However they are worded, all statements below give machine-learned estimates of the named method's results, not calculations or measurements. Some random noise has been added.

Based on ML-predicted r2SCAN, the solute segregation energy (energy with the dopant at its preferred interface site less that with it in the semiconductor) for CuS2 on Si (110) with a substitutional phosphorus atom at the interface (remark: an idealized interface) is estimated at -0.6 eV.
The ML-predicted r2SCAN functional places the segregation energy per dopant atom for an extra gold atom between lattice sites at the boundary between Ge (111) and a film of Ni2B (relaxed from COD 1511265) (remark: an idealized interface) at -1.4 eV.
The ML-predicted r2SCAN prediction for the interface segregation energy (referenced to the dopant inside the semiconductor, negative if the best interface site attracts it) of a single carbon atom replacing Si at the interface between TiIr3 and Si (001) (remark: an idealized interface) is -0.9 eV.
In the case of an interstitial platinum atom at the junction of Cr3Si (A15) and SiGe (001) (remark: an idealized interface), the minimum segregation energy (interface minus semiconductor interior, at the most favourable site) from ML-predicted r2SCAN is -2.5 eV.
Result for the Bi_Si substitutional defect at the plane of contact between a-Dy0.6Hf0.4O1.7 and SiGe3 (001) (remark: an idealized interface; a learned potential made the glass), ML-predicted r2SCAN level, dopant segregation energy (best interface site relative to the semiconductor interior, negative if the interface is preferred): -3.0 eV.
Going by ML-predicted r2SCAN, the bulk-to-interface transfer energy (dopant energy at the best interface site minus that in the semiconductor) for indium substituting for Si at the interface between HfRh3 and Si (110) (remark: an idealized interface) should be -2.0 eV.
ML-predicted r2SCAN | the vanadium interstitial at the plane of contact between Tl and Si (001) (remark: an idealized interface) | segregation energy | -0.55 eV
The predicted interfacial segregation energy for ScSi (CrB type) on Ge (110) with an interstitial lithium atom at the interface (remark: an idealized interface), using ML-predicted r2SCAN, is about -0.9 eV.
The ML-predicted r2SCAN functional places the segregation energy (negative when the best interface site is more stable than a site inside the semiconductor) for an extra carbon atom between lattice sites at the interface that Si (110) forms with Y2Au (remark: an idealized interface) at -2.6 eV.
For a single boron interstitial in the interfacial region of a-Al0.8Y0.2O1.5/Ge (001) (remark: an idealized interface; a learned potential made the glass), the interfacial segregation energy (energy at the preferred interface site, taking the semiconductor interior as zero) expected from ML-predicted r2SCAN is -2.1 eV.
Here the segregation energy (minimum dopant energy over interface sites minus its energy within the semiconductor) for the H_i defect at the Ti5Ge3/Ge (001) interface (remark: an idealized interface) is given by ML-predicted r2SCAN as -1.2 eV.
The value we adopt for the ML-predicted r2SCAN interface segregation energy (lowest-energy interface site minus semiconductor bulk site) of beryllium on a host lattice site at the buried interface of TiIr-covered Si (110) (remark: an idealized interface) is -1.9 eV.
ML-predicted r2SCAN puts the bulk-to-interface segregation energy for the Nb_i defect at the boundary between Ge (111) and a film of GdSi2 (remark: an idealized interface) at -2.8 eV.
Result for Ti2AlN on Si (110) with the H_i defect at the interface (remark: an idealized interface), ML-predicted r2SCAN level, segregation energy (best interface site versus semiconductor bulk, negative values favour pile-up): -1.8 eV.
The ML-predicted r2SCAN value of the segregation energy per atom (most stable interface position minus a position inside the semiconductor) for the Na_i defect at the buried interface of Zr2Ag (relaxed from COD 1509570)-covered Si (001) (remark: an idealized interface) is -2.2 eV.
ML-predicted r2SCAN segregation energy per dopant atom for the Ni_i defect at the junction of a-Sc0.9Hf0.1O1.55 and Si (001) (remark: an idealized interface; a learned potential made the glass): 0.3 eV.
For substitutional bismuth on the Si site at the SiGe (110) face beneath a layer of Cu (remark: an idealized interface), we find the ML-predicted r2SCAN minimum segregation energy (interface minus semiconductor interior, at the most favourable site) to be -1.24 eV.
Our ML-predicted r2SCAN estimate of the minimum segregation energy (interface minus semiconductor interior, at the most favourable site) for a single nitrogen atom replacing Ge at the boundary between Ge (111) and a film of Ni3Si (remark: an idealized interface) is -1.8 eV.
